Estimates from a network trained on simulations for possibly hypothetical materials (not simulated directly):

Q: What does ML-r2SCAN with HSE06 band edges give for N on O's site in Mg6TiO8 (Fm-3m) (remark: further charges may be stable)?
A: The charge-state transition level (0/−) referenced to the VBM is 2.22 eV.

Q: What does ML-DFT-r2SCAN give for the (01-15) surface of Mg4S (R-3m)?
A: The E_vac − E_F is 3.55 eV.

Task: estimate the ML-DFT-r2SCAN result for Nb6I13F (Cmc21).
Answer: high-frequency dielectric constant 6.48

Q: What does ML-DFT-r2SCAN give for Si(100) covered by CrSi?
A: The specific interfacial energy is 1.77 J/m².

Task: estimate the ML-r2SCAN+rVV10 result for NbS2Cl2(112) surface (P-1).
Answer: surface energy γ 0.27 J/m²

Task: estimate the ML-r2SCAN+rVV10 result for Zn6Te5Se(01-15) surface (R3m).
Answer: E_vac − E_VBM 5.47 eV

Task: estimate the ML-r2SCAN+U result for ScGaF6(100) surface (Fm-3m) (from the bulk band edges).
Answer: E_vac − E_VBM 11.32 eV

Task: estimate the ML-DFT-HSE06 result for the point defect Ge_{C} in germanium carbide (F-43m) (remark: further charges may be stable).
Answer: charge-state transition level (0/−) referenced to the VBM 2.60 eV

Task: estimate the ML-r2SCANh result for RuNb2O6 (P212121).
Answer: high-frequency dielectric constant 8.4

Task: estimate the ML-r2SCAN, from the Fermi surface result for YZn2Ga3 (P6/mmm).
Answer: mean intraband plasma frequency 6.08 eV

Q: What does ML-r2SCAN+rVV10 give for amorphous ZrO2-SrO-SiO2 (molar ratio 52:24:24) (remark: a learned potential made the glass)?
A: The elastic modulus (E) is 91 GPa.

Q: What does ML-r2SCAN, quasi-harmonic to first order give for PbMn2F6 (P-31m)?
A: The r2SCAN-calculated average linear thermal expansivity at T = 300 K is 12.5 ppm/K.